Predictions of a model fitted to DFT for materials that may not exist (not simulated directly).

ML-r²SCAN predicts that Cs$_2$ZrSnW$_2$O$_8$(AsO$_4$)$_2$ [#2] has an optical dielectric constant calculated with r2SCAN of 3.1. ML-HSE predicts that K2TaNbO4 [P-6m2] has an optical permittivity ε$_{opt}$ of 7.0. ML-HSE predicts that Pb3ZrF10 [Cmcm] has an optical permittivity ε$_{opt}$ of 3.0. ML-HSE predicts that Sc$_2$Nb$_3$GaO$_{10}$ [#65] has an optical permittivity ε$_{opt}$ of 6.1. ML-HSE predicts that Cs2Te5MoS2 [P-6m2] has an optical permittivity ε$_{opt}$ of 7.2. ML-HSE gives LiAlGeO4 [Pnma] an optical permittivity ε$_{opt}$ of 3.0. ML-r²SCANh gives InCuAs7Se9S [P-1, #2] an optical permittivity ε$_{opt}$ of 8.0. ML-r²SCANh predicts that AlVO$_4$ [#12] has an optical permittivity ε$_{opt}$ of 4.4. ML-r²SCAN predicts that KNd$_2$CuS$_4$ [#63] has an optical dielectric constant calculated with r2SCAN of 6.0. ML-r²SCAN gives MgIn$_2$Se$_4$ [#121] an optical dielectric constant calculated with r2SCAN of 6.0. ML-r²SCAN predicts that Al$_2$TiO$_5$ [#63] has an optical dielectric constant calculated with r2SCAN of 3.9. ML-HSE gives RaGeAl2S6 [P1] an optical permittivity ε$_{opt}$ of 4.7. ML-r²SCAN and PBEsol+U predicts that CaCr2S4 [C2/m] has an optical permittivity ε$_{opt}$ of 9. ML-r²SCAN gives MnInAlS4 [I-4] an optical dielectric constant calculated with r2SCAN of 5.1. ML-HSE predicts that Ba$_2$SnO$_4$ [#55] has an optical permittivity ε$_{opt}$ of 3.8. ML-HSE gives NaAgGeS$_3$ [#164] an optical permittivity ε$_{opt}$ of 5.5. ML-HSE predicts that Cs$_2$ZnSb(TeH)Te$_3$ [#2] has an optical permittivity ε$_{opt}$ of 5.6. ML-HSE gives SrAg2O2 [I41/amd] an optical permittivity ε$_{opt}$ of 4.9. ML-HSE predicts that Cs$_3$GaP$_2$ [#160] has an optical permittivity ε$_{opt}$ of 5.1. ML-HSE predicts that C$_6$H$_{13}$NO$_3$ [#6] has an optical permittivity ε$_{opt}$ of 2.3. ML-r²SCANh gives Ti$_2$NiSnO$_7$ [#187] an optical permittivity ε$_{opt}$ of 5.2. ML-r²SCAN gives SbCs2S4 [Pmc21] an optical dielectric constant calculated with r2SCAN of 3.9. ML-r²SCAN gives Be2Al24Sb5As23 [P4/m] an optical dielectric constant calculated with r2SCAN of 9. ML-HSE predicts that La2PdSiO6 [C2/m] has an optical permittivity ε$_{opt}$ of 4.3.